All results below come from a machine-learned surrogate that estimates what the named method would give; none is a calculation or measurement. Some random noise has been added.

We consider the YPb2 (relaxed from COD 1523371)/SiGe(110) heterointerface hosting an extra C atom between lattice sites (remark: an idealized interface), for which the estimated r2SCAN segregation energy (minimum dopant energy over interface sites minus its energy within the semiconductor) is -2.4 eV.
For reference, the estimated r2SCAN energy of segregation (dopant at the optimal interface site minus dopant in the semiconductor) for an extra Cu atom between lattice sites at the plane of contact between amorphous Y0.8Sr0.2O1.4 and Si(001) (remark: an idealized interface; a learned potential made the glass) is -0.1 eV.
Question: For a substitutional Be atom at the NbPtSi/Si(001) interface (remark: an idealized interface), what is the segregation energy per dopant atom in estimated r2SCAN? Answer: about -2.1 eV.
The short answer is that the estimated r2SCAN interface segregation energy (referenced to the dopant inside the semiconductor, negative if the best interface site attracts it) for the NiSi2/Ge(110) heterointerface hosting S substituting for Ge (remark: an idealized interface) is about -1.8 eV.
Applied to an interface between ZrSi2 (C49) and Si(110) containing Ge substituting for Si (remark: an idealized interface), estimated r2SCAN gives the dopant segregation energy as -0.2 eV.
The estimated r2SCAN prediction for the interfacial dopant segregation energy of Rh2Si on Si(111) with an extra Cu atom between lattice sites at the interface (remark: an idealized interface) is -1.8 eV.
With the estimated r2SCAN functional, the energy of segregation (dopant at the optimal interface site minus dopant in the semiconductor) for the Rh2Si/Si(110) heterointerface hosting substitutional In on the Si site (remark: an idealized interface) works out to about -1.39 eV.
Estimated r2SCAN predicts the dopant segregation energy (best interface site relative to the semiconductor interior, negative if the interface is preferred) for one Co atom in an interstitial position at the plane of contact between Be and Ge(110) (remark: an idealized interface) to be -3.13 eV.
For reference, the estimated r2SCAN interface segregation energy (lowest-energy interface site minus semiconductor bulk site) for the Mg-on-Ge substitution at the junction of TaRu (relaxed from COD 1523017) and Ge(001) (remark: an idealized interface) is about -2.2 eV.
The estimated r2SCAN number for the best-site segregation energy of the C_i defect at the interface that Si(110) forms with PdGa (remark: an idealized interface) is -2.5 eV.
Our estimated r2SCAN estimate of the solute segregation energy (energy with the dopant at its preferred interface site less that with it in the semiconductor) for the Zn_Si substitutional defect at the RhSi/Si(001) interface (remark: an idealized interface) is -1.29 eV.
With estimated r2SCAN, the interface segregation energy (referenced to the dopant inside the semiconductor, negative if the best interface site attracts it) for Mo at an interstitial site at the interface between Ru2Si (Co2Si type) and SiGe(001) (remark: an idealized interface) is -1.7 eV.
With the estimated r2SCAN functional, the minimum segregation energy (interface minus semiconductor interior, at the most favourable site) for an extra Ru atom between lattice sites at the plane of contact between YSe and Si(001) (remark: an idealized interface) works out to -1.4 eV.
We consider Sn at a site normally held by Si at an interface site in the Rh2Sn/Si(111) stack (remark: an idealized interface), for which the estimated r2SCAN segregation energy (best interface site versus semiconductor bulk, negative values favour pile-up) is about -0.22 eV.
With estimated r2SCAN, the segregation energy (negative when the best interface site is more stable than a site inside the semiconductor) for Cl at an interstitial site at the PdGe/Si(111) interface (remark: an idealized interface) is -2.8 eV.
